formula	symmetry	method	remark	result
Mn2NbCo3Ge7 (manganese niobium cobalt germanide)	Fmm2, no. 42	ML-r2SCAN	-	shear elastic modulus 78 GPa
VSe2–MoTe2 monolayer interface	-	ML-r2SCAN+rVV10 with HSE06 band edges	this method failed a lab check	n-type Schottky barrier height 1.18 eV
double-layer CoC2N2S2	-	ML-r2SCAN+rVV10	this method failed a lab check	work of separation 0.219 J/m2
glassy (ZrO2)0.6(MgO)0.23(TiO2)0.17	-	ML-r2SCAN+rVV10	a learned potential made the glass	ΔEf -3.49 eV per atom
Ti alloyed with Ru (T = 750 K)	-	ML-r2SCAN	-	GB segregation free energy -0.53 eV
F-43m GaAs(110) grown on C2/m Ga2O3(100), lattice match 2	-	ML-r2SCAN+rVV10	this method failed a lab check	work of separation 0.34 J/m2
Ga2CuAu4In	R-3m	ML-r2SCAN	-	bulk modulus B0 105 GPa
LaSmGd2Cu2PbO10	P2_1, no. 4	ML-r2SCAN+U	-	E_f -2.65 eV per atom